| Compound | Space group | Functional | Shear modulus [GPa] |
|---|---|---|---|
| In₃VO₇ | P1̄, no. 2 | ML-r2SCAN | 51 |
| Cu8OS5 | P4bm | ML-r2SCAN | 23.1 |
| La5B21Pd4Ru2 | Pbam | ML-r2SCAN | 136 |
| HgPb₂O₃ | Pnma, no. 62 | ML-r2SCAN | 12.3 |